Estimated by a model fitted to DFT

Cu replacing a Ga atom next to a N atom at an interstitial site in zinc-blende GaAs was studied in ML-HSE06 (remark: shallow levels aren't counted), where its depth of the -1/-2 level below the CBM equals 0.26 eV. Interstitial Li next to interstitial Na in silicon was studied in ML-HSE06 (remark: shallow levels aren't counted), where its ε(+2/0) referenced to the valence band edge equals 0.98 eV. The N-on-O substitution with Ca occupying one In site as its nearest neighbour in InGaZnO4 in P2/m (an ordered alloy) was studied in surrogate HSE06, where its pair binding energy at total charge +4 equals 1.91 eV. Cu at an interstitial site with substitutional Cu on the Si site as its nearest neighbour in alpha-quartz SiO2 in P3221 was studied in ML-estimated HSE06 (remark: shallow levels aren't counted), where its energy of the 0/-1 transition above the valence band top equals 2.88 eV. Within estimated r2SCAN, Zr_int in charge state +2 in SiC in P63mc (4H) is found to have a hopping barrier for long-range diffusion of 2.41 eV. One Ag atom in place of a host In atom next to S at a site normally held by As in In0.5Ga0.5As, with In and Ga in alternate (001) planes (the real alloy is mostly random) was studied in ML-predicted HSE06 (remark: shallow levels aren't counted), where its transition level above valence band (0/-1) equals 0.13 eV. The C_O-C_Ti pair in anatase TiO2 was studied in ML-predicted HSE06, where its binding energy at E_F = mid-gap equals 2.29 eV. Within surrogate HSE06, a single As atom replacing In as a nearest neighbour of the P-on-In substitution in ZB InP is found to have a binding energy for As_In(0) + P_In(0) → As_In–P_In(0) of 0.57 eV.